Surrogate-model predictions

With ML-predicted r2SCAN+rVV10, we obtain for the orthorhombic PtGe(001)/orthorhombic Sn2S3(001) interface (remark: this method failed a lab check: work of separation) an ideal work of separation (W_sep) of 0.63 J/m2. Calculations on Pm-3m NdB6(111) on Pm-3m TmTl(111) with ML-predicted r2SCAN+rVV10 yield an ideal work of separation (W_sep) of 1.8 J/m2. Calculations on the half-Heusler ZrCoBi(100)/tetragonal BiOCl(001) interface with ML-predicted r2SCAN+rVV10 yield an ideal work of separation (W_sep) of 0.73 J/m2. With ML-predicted r2SCAN+rVV10, we obtain for the trigonal Hf2N2S(0001)/rhombohedral In6WO12(12-3-1) interface an ideal work of separation (W_sep) of 2.48 J/m2. Calculations on the cubic Yb(110)/tetragonal Ba4As2O(001) interface with ML-predicted r2SCAN+rVV10 (remark: this method failed a lab check: work of separation) yield an ideal work of separation (W_sep) of 0.98 J/m2. With ML-predicted r2SCAN+rVV10, we obtain for the A15 Nb3Te(100)/bcc K(111) interface an ideal work of separation (W_sep) of 0.81 J/m2. Calculations on the orthorhombic IrGe(001)/orthorhombic ZrGe2(010) interface with ML-predicted r2SCAN+rVV10 yield an ideal work of separation (W_sep) of 2.9 J/m2. Calculations on the hexagonal TaSi2(0001)/rhombohedral MoS2(0001) interface with ML-predicted r2SCAN+rVV10 (remark: this method failed a lab check: work of separation) yield an ideal work of separation (W_sep) of 0.73 J/m2. Calculations on Fm-3m Au(111) on Pm-3m PdCu3(100) with ML-predicted r2SCAN+rVV10 yield an ideal work of separation (W_sep) of 3.2 J/m2. Calculations on the β-W(111)/cubic Fe(110) interface with ML-predicted r2SCAN+rVV10 yield an ideal work of separation (W_sep) of 5.2 J/m2. Calculations on P63/mmc PdTe(10-10) on P21/c Ca3WO6(10-1) with ML-predicted r2SCAN+rVV10 (remark: this method failed a lab check: work of separation) yield an ideal work of separation (W_sep) of 0.6 J/m2. With ML-predicted r2SCAN+rVV10, we obtain for the hexagonal BaAg5(10-10)/cubic LiCl(100) interface (remark: this method failed a lab check: work of separation) an ideal work of separation (W_sep) of 0.45 J/m2. Calculations on P-3m1 La2O3(0001) on Pnma YF3(101) with ML-predicted r2SCAN+rVV10 yield an ideal work of separation (W_sep) of 1.22 J/m2. Calculations on the orthorhombic PtSi(011)/hexagonal CaIn2P2(0001) interface with ML-predicted r2SCAN+rVV10 (remark: this method failed a lab check: work of separation) yield an ideal work of separation (W_sep) of 2.02 J/m2. With ML-predicted r2SCAN+rVV10, we obtain for the tetragonal PdHg(101)/rhombohedral RbTbSe2(10-14) interface (remark: this method failed a lab check: work of separation) an ideal work of separation (W_sep) of 0.7 J/m2. With ML-predicted r2SCAN+rVV10, we obtain for the cubic ScAl3(110)/B1 KI(110) interface (remark: this method failed a lab check: work of separation) an ideal work of separation (W_sep) of 0.48 J/m2. With ML-predicted r2SCAN+rVV10, we obtain for I4/mcm Cr5B3(001) on Pm-3m CoAl(100) an ideal work of separation (W_sep) of 6.61 J/m2. Calculations on the hexagonal Ti(0001)/zinc-blende ZnTe(100) interface with ML-predicted r2SCAN+rVV10 (remark: this method failed a lab check: work of separation) yield an ideal work of separation (W_sep) of 2.15 J/m2. With ML-predicted r2SCAN+rVV10, we obtain for the tetragonal CaMoO4(001)/cubic CsPbF3(100) interface an ideal work of separation (W_sep) of 0.39 J/m2. Calculations on the tetragonal Dy2O2Te(103)/cubic ZnGa2O4(110) interface with ML-predicted r2SCAN+rVV10 yield an ideal work of separation (W_sep) of 1.31 J/m2. With ML-predicted r2SCAN+rVV10, we obtain for Fm-3m KH(100) on P63/mmc MoS2(0001) an ideal work of separation (W_sep) of 0.3 J/m2. Calculations on Pm-3n V3Sb(110) on Fm-3m PbSe(110) with ML-predicted r2SCAN+rVV10 (remark: this method failed a lab check: work of separation) yield an ideal work of separation (W_sep) of 2.72 J/m2. Calculations on Ama2 Sr2GeSe4(010) on I23 Bi12GeO20(110) with ML-predicted r2SCAN+rVV10 yield an ideal work of separation (W_sep) of 0.71 J/m2. Calculations on the orthorhombic Cu2GeTe3(101)/rhombohedral LiCoO2(0001) interface with ML-predicted r2SCAN+rVV10 (remark: this method failed a lab check: work of separation) yield an ideal work of separation (W_sep) of 0.52 J/m2.